Surrogate-model predictions

| Crystal | Space group | System | Functional | Binding energy for (As_Hf-Ti_Hf)⁺ from As_Hf⁺ + Ti_Hf⁰ (positive = bound) [eV] |
|---|---|---|---|---|
| monoclinic HfO2 | P21/c | As on Hf's site next to Ti on Hf's site | ML-HSE | 0.26 |